Neural-network predictions for possibly hypothetical materials (not simulated directly):

ML-r2SCAN+rVV10 run on Th2PdGe3 (thorium palladium germanide) in Fmmm, no. 69, (012) surface plane finished: surface energy γ = 1.3 J/m²
ML-r2SCAN run on Ta11MoSi24 (tantalum molybdenum silicide) in C2, no. 5, (10-1) surface plane finished: surface energy γ = 2.2 J/m²
ML-r2SCAN run on Zr-Zn compound ZrZn2 in P6/mmm, no. 191, (11-20) surface plane finished: surface energy γ = 1.8 J/m²
ML-r2SCAN run on NaYCl4 (sodium yttrium chloride) in P2/c, no. 13, (101) surface plane finished: surface energy γ = 0.2 J/m²
ML-r2SCAN+rVV10 run on Al2BiSb (aluminum bismuth antimonide) in P2/m, no. 10, (106) surface plane finished: surface energy γ = 0.5 J/m²
ML-r2SCAN run on CsIn(SO4)2 in P-3, no. 147, (01-12) surface plane finished: surface energy γ = 0.4 J/m²
ML-r2SCAN+rVV10 run on NaCd2I6Br3Cl6 in C2/c, (100) surface finished: surface energy γ = 0.2 J/m²
ML-r2SCAN+rVV10 run on CuC8 (copper carbide) in Pmmm, no. 47, (001) surface plane finished: surface energy γ = 0.3 J/m²
ML-r2SCAN+U run on Na3FeTe2O9 in C2/m, no. 12, (40-1) surface plane finished: surface energy γ = 1.1 J/m²
ML-r2SCAN run on DyHoO3 (dysprosium holmium oxide) in Pnma, no. 62, (001) surface plane finished: surface energy γ = 1.4 J/m²
ML-r2SCAN run on Ca3HfZr2N6 (calcium hafnium zirconium nitride) in C2/m, no. 12, (31-1) surface plane finished: surface energy γ = 1.1 J/m²
ML-r2SCAN run on La-Ru-In compound LaRuIn5 in P4/mmm, no. 123, (100) surface plane finished: surface energy γ = 1.0 J/m²
ML-r2SCAN+rVV10 run on La-Ta-Bi compound La10Ta3Bi3 in P-62m, no. 189, (21-31) surface plane finished: surface energy γ = 1.0 J/m²
ML-r2SCAN run on Y-Ta-Ru compound YTa2Ru3 in P4/mmm, no. 123, (102) surface plane finished: surface energy γ = 2.2 J/m²
ML-r2SCAN run on Li-Co-Al compound LiCo2Al in I4/mmm, no. 139, (103) surface plane finished: surface energy γ = 1.5 J/m²
ML-r2SCAN run on Cs2BaPb2S4 (cesium barium lead sulfide) in C2/m, no. 12, (11-1) surface plane finished: surface energy γ = 0.2 J/m²
ML-r2SCAN run on GeSi2O6 in P43212, no. 96, (001) surface plane finished: surface energy γ = 1.6 J/m²
ML-r2SCAN run on Pu3Al5 in I4/mmm, (101) surface finished: surface energy γ = 1.2 J/m²
ML-r2SCAN+rVV10 run on ZnAl2B6 (zinc aluminum boride) in P6/mmm, no. 191, (10-11) surface plane finished: surface energy γ = 1.9 J/m²
ML-r2SCAN run on Ta3Ge in Pm-3n, (211) surface finished: surface energy γ = 2.1 J/m²
ML-r2SCAN run on Ti2ZnGe6 (titanium zinc germanide) in C222, no. 21, (201) surface plane finished: surface energy γ = 1.2 J/m²
ML-r2SCAN+rVV10 run on Ta2CBr in R-3m, no. 166, (0001) surface plane finished: surface energy γ = 0.2 J/m²
ML-r2SCAN run on Sr4Ca11LiO16 (strontium calcium lithium oxide) in I4/mmm, no. 139, (100) surface plane finished: surface energy γ = 0.7 J/m²
ML-r2SCAN run on Ti5Ga3S (titanium gallium sulfide) in P63/mcm, no. 193, (21-30) surface plane finished: surface energy γ = 2.0 J/m²